Estimates, from a fitted model

ML-estimated hardness H [GPa]:
Zr$_{0.34}$Ta$_{0.66}$B$_{2}$ (P6/mmm): 24.1
Ni5 Pd1: 1.29
Bi1 Cs1 O2: 1.57
Li$_{4}$Ti$_{0.05}$Zr$_{0.95}$Ge$_{2}$: 3.57
Ta$_{1.8}$Nb$_{1.2}$VS$_{6}$: 6.1
B29 Rb2: 32.4
C5 Co1 Hf1 Nb1 Ta1 Zr1: 18.0
Al$_{2.9285}$Ni$_{1.7421}$Cu$_{0.3074}$Fe$_{0.022}$: 12.5